Estimated by a model fitted to DFT

- monoclinic HfO2, extra, interstitial Na atom beside Ba substituting for Hf: ML-predicted HSE06 binding energy associated with Ba_Hf(-2) + Na_i(+1) → Ba_Hf–Na_i(-1) 0.72 eV